Estimated by a model fitted to DFT

[surrogate r²SCAN+rVV10] hexagonal AlTi4N3(0001) deposited on tetragonal CuPN2(100) (remark: this method failed a lab check: work of separation): work of separation = 4 J/m²